Estimates for ideal, clean interfaces

## OsAl2(110) grown on BaAl2Te4(100)
estimated r2SCAN+rVV10 results
W_sep: 1.3 J/m2

## Cu(100) grown on WB2(0001)
estimated r2SCAN+rVV10 results
W_sep: 4.51 J/m2

## Cr(110) in contact with B-terminated ReB2(0001) (rhenium diboride type)
estimated r2SCAN+rVV10 results
remark: this method has passed no lab check, and failed one on pairs that react
W_sep: 4.43 J/m2

## P-62m Pd2Ge(10-10) on F-43m SiC(100)
estimated r2SCAN+rVV10 results
remark: this method failed a lab check: work of separation
W_sep: 4.17 J/m2

## Nb6C5(11-1) grown on La2Si2O7(001)
estimated r2SCAN+rVV10 results
remark: this method failed a lab check: work of separation
W_sep: 1.51 J/m2

## A15 W(110) grown on YNi2(110)
estimated r2SCAN+rVV10 results
W_sep: 4.95 J/m2

## MoSi2(101) grown on Lu(10-10)
estimated r2SCAN+rVV10 results
W_sep: 3.53 J/m2

## BaGeO3(001) grown on PdS2(001)
estimated r2SCAN+rVV10 results
W_sep: 0.39 J/m2